Estimates, from a fitted model

For each compound: ML-estimated highest phonon frequency [cm⁻¹]; ML-estimated linear thermal expansion coefficient [10⁻⁶/K]
Rh2Ga2MgPr4O13: 688 9.7
hafnium cerium oxide Hf0.6Ce0.4O2: 699 6.5
Sr4Hf4Se9S3: 309 12.1
TiC0.86O0.008N0.092: 704 8.5
Ba2ICO6: 1430 23.1
dysprosium manganese nickel oxide Dy2MnNiO6: 646 9.7
Cu2ScSbO6: 764 7.6
cerium neodymium cobalt silicide Ce3Nd5Co2Si8: 357 11.4
Ni3MoO6 (Cmc21): 808 10.7
rubidium silver chloride RbAgCl3: 259 32.4
Sr3SF2: 257 22.1
Cs2NaF6: 543 34.4
Mn6CeSr3As6P: 293 15.0
dimagnesium carbide (Mg2C): 405 10.7
AgLiC2N2: 2213 23.1
Se2B2SiS3: 942 15.0